Estimates, from a fitted model

For each compound: ML-estimated high-frequency dielectric constant; ML-estimated enthalpy of formation [eV/atom]
LuCl0.79Br2.21 (R-3) | 3.35, -2.24
BaGa2O4 | 3.09, -2.59
BiSbSe2S | 18.0, -0.29
Hf0.99Ti0.01F4 (P42/m) | 2.43, -4.02
Se2C | 4.20, 0.55
MgSb6Pb3O15 | 4.63, -1.57
Tb7GdO12 | 3.75, -3.85
AgSiNO | 4.02, -1.31